Machine-learning estimates, not calculations

- monoclinic HfO2 (P21/c), Cu on Hf's site next to interstitial C: ML-HSE06 hybrid DFT (remark: shallow levels aren't counted) charge-state transition level (3-/5-) referenced to the VBM 4.6 eV
- argutite (GeO2), indium–calcium defect pair (In_Ge–Ca_Ge): estimated HSE06 hybrid DFT (remark: shallow levels aren't counted) charge-state transition level (2-/3-) referenced to the VBM 1.9 eV
- ZB GaAs, lithium–carbon defect pair (Li_i–C_Ga): ML-estimated HSE06 hybrid DFT (remark: shallow levels aren't counted) charge-state transition level (2+/0) referenced to the VBM 0.79 eV
- 4H-SiC, carbon–zinc defect pair (C_i–Zn_C): ML-HSE06 hybrid DFT (remark: shallow levels aren't counted) charge-state transition level (3+/2+) referenced to the VBM 0.19 eV